Estimated by a model fitted to DFT

According to ML-estimated HSE06, a complex of tantalum on the boron site and a missing nitrogen atom in BN in F-43m (remark: shallow levels aren't counted) has a transition level below conduction band (-1/-2) of 0.27 eV.

According to ML-HSE06, the first-neighbour pair formed by Ag on the Ga sublattice and the N vacancy in hexagonal GaN (remark: shallow levels aren't counted) has a charge transition level (+1/0) below the conduction band minimum of 1.97 eV.

At the surrogate HSE06 level, a single O atom replacing C and one Cr atom in an interstitial position on neighbouring sites in cubic diamond (C) (remark: shallow levels aren't counted) shows a transition level below conduction band (+2/+1) of 4.78 eV.

According to estimated HSE06, a K interstitial beside a missing N atom in wurtzite AlN (remark: shallow levels aren't counted) has a transition level below conduction band (-1/-2) of 0.04 eV.

At the estimated HSE06 level, B on Hf's site next to Ta on Hf's site in baddeleyite-type HfO2 (remark: shallow levels aren't counted) shows a charge transition level (0/-1) below the conduction band minimum of 0.91 eV.

At the ML-predicted HSE06 level, the N_Si-Fe_i complex in Si-I (remark: shallow levels aren't counted) shows a depth of the 0/-1 level below the CBM of 0.04 eV.

According to estimated HSE06, the S_O-F_i pair in zircon-type HfSiO4 (remark: shallow levels aren't counted) has a charge transition level (+1/-1) below the conduction band minimum of 4.52 eV.

At the estimated HSE06 level, the Mg_Ge-Y_Ge complex in α-quartz GeO2 (remark: shallow levels aren't counted) shows a E_C − ε(-1/-2) of 1.64 eV.

At the ML-HSE06 level, a complex of Be replacing a Zr atom and Si in place of one Zr atom in m-ZrO2 (remark: shallow levels aren't counted) shows a transition level below conduction band (0/-2) of 3.62 eV.

At the estimated HSE06 level, a Ga_i interstitial beside Ba in place of one Ga atom in monoclinic Ga2O3 (remark: shallow levels aren't counted) shows a ε(+3/+2) measured down from the conduction band edge of 3.92 eV.

At the ML-estimated HSE06 level, S occupying one O site paired with F substituting for O at nearest-neighbour distance in crystalline InGaZnO4, with Ga and Zn ordered in rows (remark: shallow levels aren't counted) shows a +5/+3 transition level relative to the CBM (downward) of 2.75 eV.

According to estimated HSE06, Zn on the Si sublattice adjacent to the Ga-on-Zr substitution in zircon, ZrSiO4 (remark: shallow levels aren't counted) has a transition level below conduction band (-1/-2) of 4.64 eV.

According to surrogate HSE06, gallium replacing a titanium atom paired with interstitial cobalt in rutile TiO2 (remark: shallow levels aren't counted) has a charge transition level (+1/0) below the conduction band minimum of 0.97 eV.

According to ML-estimated HSE06, one Fe atom in an interstitial position as a nearest neighbour of the N_O substitutional defect in c-In2O3 (remark: shallow levels aren't counted) has a transition level below conduction band (+5/+4) of 2.08 eV.

At the ML-estimated HSE06 level, the Cr_i-K_i complex in rock-salt MgO (remark: shallow levels aren't counted) shows a depth of the +1/0 level below the CBM of 0.15 eV.

At the estimated HSE06 level, the nearest-neighbour pair of C on the O sublattice and the Li_i defect in quartz (SiO2) in P3221 (remark: shallow levels aren't counted) shows a transition level below conduction band (0/-1) of 3.43 eV.